Surrogate-model predictions

At the surrogate HSE06 level, an interstitial C atom paired with an interstitial vanadium atom in baddeleyite-type hafnium oxide (remark: shallow levels aren't counted) shows a (0/−1) defect level below the bottom of the conduction band of 2 eV.